According to an ML model of the study of adsorption in HSE06 (starting from r²SCAN's structures), the (114) surface of Sc2AlGe2 (space group Immm) has a CO adsorption energy (HSE06) of -1.17 eV.